Surrogate-model predictions

{"formula": "fcc Au(100) grown on tetragonal Pd4S(100)", "xc": "ML-estimated r2SCAN+rVV10", "work of separation W_sep [J/m²]": 2.85}
{"formula": "Pm-3m ScPt3(100) on F-43m ZnS(110)", "xc": "ML-estimated r2SCAN+rVV10", "remark": "this method failed a lab check: work of separation", "work of separation W_sep [J/m²]": 1.69}
{"formula": "AlB2-type YSi2(10-11) grown on cubic CoAl(110)", "xc": "ML-estimated r2SCAN+rVV10", "work of separation W_sep [J/m²]": 2.86}
{"formula": "monoclinic Li3TaO4(001) grown on tetragonal LaOF(100)", "xc": "ML-estimated r2SCAN+rVV10", "work of separation W_sep [J/m²]": 1.43}
{"formula": "monoclinic Ni3Sn4(001) grown on tetragonal InGaSb2(100) [zincblende (110)]", "xc": "ML-estimated r2SCAN+rVV10", "remark": "this method failed a lab check: work of separation", "work of separation W_sep [J/m²]": 1.11}
{"formula": "hcp Os(0001) grown on tetragonal TlInTe2(100)", "xc": "ML-estimated r2SCAN+rVV10", "remark": "this method failed a lab check: work of separation", "work of separation W_sep [J/m²]": 1.87}
{"formula": "Fm-3m RbCl(110) on Pnma GeSe(100)", "xc": "ML-estimated r2SCAN+rVV10", "work of separation W_sep [J/m²]": 0.23}
{"formula": "B2 VTc(110) grown on orthorhombic Na2S5(011)", "xc": "ML-estimated r2SCAN+rVV10", "remark": "this method failed a lab check: work of separation", "work of separation W_sep [J/m²]": 2.77}
{"formula": "monoclinic Al2O3(100) grown on tetragonal ZnSnP2(100)", "xc": "ML-estimated r2SCAN+rVV10", "work of separation W_sep [J/m²]": 0.23}
{"formula": "R-3m Ba3V2O8(01-12) on Pnma CaH2(011)", "xc": "ML-estimated r2SCAN+rVV10", "work of separation W_sep [J/m²]": 0.92}
{"formula": "hexagonal MoN(10-11) grown on C15 NdPt2(110)", "xc": "ML-estimated r2SCAN+rVV10", "work of separation W_sep [J/m²]": 3.23}
{"formula": "Tl(0001) on MgF2(110) (rutile structure)", "xc": "ML-estimated r2SCAN+rVV10", "remark": "this method failed a lab check: a work of adhesion's change between two substrates", "work of separation W_sep [J/m²]": 0.36}
{"formula": "CsCl-type PrHg(111) grown on β-Mg2V2O7(001)", "xc": "ML-estimated r2SCAN+rVV10", "remark": "this method failed a lab check: work of separation", "work of separation W_sep [J/m²]": 1.45}
{"formula": "α-Ga(100) grown on orthorhombic AgCuS(001)", "xc": "ML-estimated r2SCAN+rVV10", "remark": "this method failed a lab check: work of separation", "work of separation W_sep [J/m²]": 1.51}
{"formula": "hexagonal ScB2(11-20) grown on TiO2(110) (P42/mnm)", "xc": "ML-estimated r2SCAN+rVV10", "remark": "this method failed a lab check: work of separation", "work of separation W_sep [J/m²]": 1.99}
{"formula": "orthorhombic FeAl6(001) grown on tetragonal AlInAs2(112) [zincblende (110)]", "xc": "ML-estimated r2SCAN+rVV10", "remark": "this method failed a lab check: work of separation", "work of separation W_sep [J/m²]": 1.22}